Neither calculated nor measured, every value below is a machine-learned model's estimate of what the named method would find. Some random noise has been added.

What does ML-predicted HSE06 give for the association energy for neutral defects (positive if bound) of a N–Na defect pair (Nᵢ–Na(In)) in monoclinic IGZO (No. 10, atomically ordered alloy)? about 2.15 eV.
The ML-predicted HSE06 E$_b$ (> 0 is attractive) for neutral defects for the (Be$_{\mathrm{Si}}$–S$_{\mathrm{i}}$) defect complex in 4H-silicon carbide is 4.1 eV.
If ML-predicted HSE06 is used for the complex formed by substitutional nickel on the silicon site and substitutional silver on the germanium site in zinc-blende SiGe (alloy with ordered site occupancy), the resulting complex binding energy for neutral pair from neutral constituents (positive means attraction) is 0.7 eV.
The ML-predicted r2SCAN solute segregation energy (energy with the dopant at its preferred interface site less that with it in the semiconductor) for an extra titanium atom between lattice sites sitting between the W5Si3 (W5Si3 type) film and the Si(111) surface (remark: an idealized interface) is about -2.70 eV.
The ML-predicted r2SCAN number for the interface segregation energy of copper at an interstitial site sitting between the WGe2 (MoSi2 type) film and the Si(111) surface (remark: an idealized interface) is -1.16 eV.
As for a Li-on-B substitution adjacent to Zn at an interstitial site in h-boron nitride, the E_bind (neutral pair from neutral constituents, positive if bound) with ML-predicted HSE06 comes out at 7.8 eV.
As for a layer of Cu(001) on a substrate of RuB2(110) with a sheet density of 1.4e15 chlorine atoms per cm² sandwiched between them (remark: this method has passed no lab check, and failed one on pairs that react), the relaxed work of separation (cost per unit area of detaching the film, with the impurity on the more favourable face) with ML-predicted r2SCAN+rVV10 comes out at about 2.5 J/m2.
For the Eb (neutral pair from neutral constituents, isolated defects minus complex) for interstitial H next to interstitial O in alpha-SnO (P4/nmm), the ML-predicted HSE06 value is 0.85 eV.
ML-predicted HSE06 | the P–Na complex (P_{Si}–Naᵢ) in zinc-blende SiGe (alloy with ordered site occupancy) | E_b (neutral defects, positive = bound) | 0.81 eV
This section concerns the Co(0001)/YOF(0001) stack with 8.1 nitrogen atoms per square nanometre between the layers (remark: not checked against measurements), whose relaxed work of adhesion in ML-predicted r2SCAN is 0.33 J/m2.
